Crystal, Space group, Case, Method, Remark, Result
Al0.1875Ga0.8125N/In0.0625Ga0.9375N on ZnO(0001), -, -, ML-HSE06 + SOC, this method failed a lab check, CBM of In0.0625Ga0.9375N relative to Al0.1875Ga0.8125N -0.3 eV
hexagonal gallium nitride (10-10) deposited on SrMg2As2(0001), -, -, ML-r2SCAN+rVV10 with HSE06 band edges, -, VBM of GaN relative to SrMg2As2 -1.3 eV
NpOF4, I4/m, (310) surface, ML-r2SCAN+rVV10, -, surface energy σ 0.3 J/m2
O7 Sc2 Si2, "P43212, no. 96", 300 K, ML-r2SCAN, -, lattice thermal conductivity without isotope scattering 7 W/(m K)